monolayer MoSi2N4 on TaN(110)
functional: ML-r2SCAN+rVV10 with HSE06 band edges
remark: this method failed a lab check
Schottky barrier to the conduction band: -0.01 eV

CuZn (110)/Nb2O5 (110)
functional: ML-r2SCAN+rVV10
remark: this method failed a lab check
interfacial work of separation: 0.83 J/m²

TiCu/Si (001) interface, with segregated Pt
functional: ML-r2SCAN
interfacial energy per unit area (γ_int): -0.58 J/m²

Al2Ti2O7 (space group Fd-3m), (110) surface plane
functional: ML-r2SCAN+rVV10
γ_surf: 1.22 J/m²

Fr2KAl3F12 (space group R-3m)
functional: ML-HSE06
ε∞: 2.06

C12H24Ca2BeCl6O24 (space group P-1)
functional: ML-r2SCAN+U+rVV10
electron band mass: 8.9 m_0

Zn9Mo9Ir6Ru6Pt4Pb (space group C2/m)
functional: ML-r2SCAN
G-modulus: 99 GPa

La2Ag3Sn6 (space group Cmcm)
functional: ML-r2SCAN
plasma energy: 2.91 eV

InxGa1−xP (x = 0.1875)/AlxGa1−xP (x = 0.5625), (001) orientation, at the in-plane lattice constant of In0.4375Ga0.5625P
functional: ML-HSE06 + spin-orbit coupling
remark: this method failed a lab check
valence band step from the second layer to the first layer: 0.25 eV

Mg2GaO2(BO3) (space group Pbam)
functional: ML-r2SCAN
compression modulus: 172 GPa

chalcopyrite Ga2SbAs, Sb_i, in the growth that favours it most
functional: ML-r2SCAN+rVV10 with HSE06 band edges
remark: further charges may be stable
ΔHf (EF = E_VBM + Eg/2): 3.78 eV

Pna21 BiInO3(110) on P2/c GdTaO4(001)
functional: ML-r2SCAN+rVV10
remark: this method failed a lab check
interfacial work of separation: 1.27 J/m²

TiN (001)/Na2O (111)
functional: ML-r2SCAN+rVV10
remark: this method failed a lab check
interfacial work of separation: 0.62 J/m²

Al8Zn3Co21 (space group I212121)
functional: ML-r2SCAN
mean linear CTE at 300 K: 11.2 10⁻⁶/K

YAgP4Pb4O16 (space group P-1)
functional: ML-r2SCAN, quasi-harmonic to first order
average linear CTE at 300 K (r2SCAN): 10.3 10⁻⁶/K

InxGa1−xSb (x = 0.1875)/ZnS1−xTex (x = 0.8125), (001) orientation, at the in-plane lattice constant of AlAs0.5625Sb0.4375
functional: ML-HSE06 + spin-orbit coupling
remark: this method failed a lab check
valence band step from the second layer to the first layer: 1.07 eV

HfBeSi (space group P63/mmc), (11-20) surface plane
functional: an ML model of the study of adsorption in HSE06 (starting from r2SCAN's structures)
hydrogen adsorption energy calculated with the HSE06 hybrid functional: -1.26 eV

YTi2Rh2 (space group I4/mmm)
functional: ML-r2SCAN
compression modulus: 137 GPa

Sr3In2As4 (space group C2/c), at 300 K
functional: ML-r2SCAN+rVV10
κ_lat without phonon-isotope scattering: 1.27 W/(m K)

ScTiAs (space group P4/nmm)
functional: ML-r2SCAN
compression modulus: 115 GPa

Rb13Fe17O32 (space group C2)
functional: ML-r2SCAN+U
ΔEf: -1.73 eV atom⁻¹

Na3Pr2(BO3)3 (space group C2/c), (11-1) surface plane
functional: ML-r2SCAN
γ_surf: 0.83 J/m²

β-AlInxGa1−xO3 (x = 0.25)/β-Ga2O3, (010) orientation, at the in-plane lattice constant of β-Al0.25Ga1.75O3
functional: an ML model of a dielectric-dependent hybrid + spin-orbit coupling
remark: this method failed a lab check
conduction band step from the first layer to the second layer: -0.62 eV

Ta (110)/ZnWO4 (010)
functional: ML-r2SCAN+rVV10 with HSE06 band edges
Schottky barrier to the conduction band: 0.39 eV